Estimated by a model fitted to DFT

Calculations on Nb$_{2}$B$_{3}$(010) on an AuSn(10-11) substrate with ML-estimated r2SCAN+rVV10 yield a separation work of 3.03 J m-2. With ML-estimated r2SCAN+rVV10, we obtain for cubic C(100) on a KF(100) substrate a separation work of 0.43 J m-2. With ML-estimated r2SCAN+rVV10, we obtain for R-3m As(0001) on Fm-3m NaI(100) (remark: this method failed a lab check: work of separation) a separation work of 0.23 J m-2. With ML-estimated r2SCAN+rVV10, we obtain for TiN(001) on ZnTiO3(0001) (ilmenite structure) (remark: this method failed a lab check: a work of adhesion's change between two substrates) an ideal work of separation (W$_{sep}$) of 1.01 J m-2. Calculations on P4/mmm Sr2Nb5O9(001) on Fm-3m ZrC(100) with ML-estimated r2SCAN+rVV10 yield a separation work of 1.28 J m-2. With ML-estimated r2SCAN+rVV10, we obtain for CuInSe$_{2}$(101) on an InNbO$_{4}$(010) substrate a separation work of 0.7 J m-2. Calculations on Ir(100) on a bcc W(111) substrate with ML-estimated r2SCAN+rVV10 yield a separation work of 6.06 J m-2. Calculations on Pd(100) on a Bi$_{2}$Al$_{4}$O$_{9}$(001) substrate with ML-estimated r2SCAN+rVV10 (remark: this method failed a lab check: work of separation) yield a separation work of 0.95 J m-2. Calculations on RuAl(110) on an AlB$_{2}$(10-12) substrate with ML-estimated r2SCAN+rVV10 yield a separation work of 3.88 J m-2. Calculations on Gd$_{3}$GaO$_{6}$(110) on a Si(100) substrate with ML-estimated r2SCAN+rVV10 yield a separation work of 1.3 J m-2. Calculations on Mg(10-10) on a ZrGe$_{2}$(001) substrate with ML-estimated r2SCAN+rVV10 yield a separation work of 1.6 J m-2. With ML-estimated r2SCAN+rVV10, we obtain for Ho(10-11) on a Cr$_{2}$AlC(0001) substrate a separation work of 3.53 J m-2.